Values estimated by a neural network for real and hypothetical materials (not first-principles results).

[ML-r2SCAN+rVV10 shifted to the HSE06 gap] RbCs₂F₃ in No. 164: direct-transition absorption onset at α = 1 × 10⁴ cm⁻¹ = 7.7 eV
[ML-r2SCAN+U shifted to the HSE06 gap] Ba₂VF₈ in No. 12: direct-transition absorption onset at α = 1 × 10⁴ cm⁻¹ = 5.2 eV
[ML-r2SCAN+rVV10 shifted to the HSE06 gap] Ag₃Bi₃PuS₈ in No. 81: direct-transition absorption onset at α = 1 × 10⁴ cm⁻¹ = 1.2 eV
[ML-r2SCAN+rVV10 shifted to the HSE06 gap] Hg₃PuS₂Cl₆ in No. 182: direct-transition absorption onset at α = 1 × 10⁴ cm⁻¹ = 2.4 eV
[ML-r2SCAN shifted to the HSE06 gap + SOC] Pb₂SBr₂ in No. 166: direct-transition absorption onset at α = 1 × 10⁴ cm⁻¹ = 1.7 eV
[ML-r2SCAN+rVV10 shifted to the HSE06 gap] CaPbCl₄ in No. 12: direct-transition absorption onset at α = 1 × 10⁴ cm⁻¹ = 4.9 eV
[ML-r2SCAN shifted to the HSE06 gap] Fr2RbLuF6 in P1: direct-transition absorption onset at α = 1 × 10⁴ cm⁻¹ = 7.9 eV
[ML-r2SCAN shifted to the HSE06 gap] Fr3K2PuF9 in P-3m1: direct-transition absorption onset at α = 1 × 10⁴ cm⁻¹ = 6.7 eV
[ML-r2SCAN+rVV10 shifted to the HSE06 gap] Mg₄PSe₂Br in No. 10: direct-transition absorption onset at α = 1 × 10⁴ cm⁻¹ = 3.2 eV
[ML-r2SCAN shifted to the HSE06 gap] Li₂MnSnSe₄ in No. 31: direct-transition absorption onset at α = 1 × 10⁴ cm⁻¹ = 2.5 eV
[ML-r2SCAN shifted to the HSE06 gap] LaYS4 in P21: direct-transition absorption onset at α = 1 × 10⁴ cm⁻¹ = 2.5 eV
[ML-r2SCAN+U shifted to the HSE06 gap] SmCrO4 in I4122: direct-transition absorption onset at α = 1 × 10⁴ cm⁻¹ = 2.4 eV
[ML-r2SCAN+rVV10 shifted to the HSE06 gap] K₂MgSiS₄ in No. 121: direct-transition absorption onset at α = 1 × 10⁴ cm⁻¹ = 4.9 eV
[ML-r2SCAN+rVV10 shifted to the HSE06 gap] MgCd₂MnSe₄ in No. 82: direct-transition absorption onset at α = 1 × 10⁴ cm⁻¹ = 2.3 eV
[ML-r2SCAN+U shifted to the HSE06 gap] Ba₁₂Mn₇P₄O₃₃ in No. 15: direct-transition absorption onset at α = 1 × 10⁴ cm⁻¹ = 2.5 eV
[ML-r2SCAN shifted to the HSE06 gap + SOC] CsRbIn2As2 in P3m1: direct-transition absorption onset at α = 1 × 10⁴ cm⁻¹ = 0.5 eV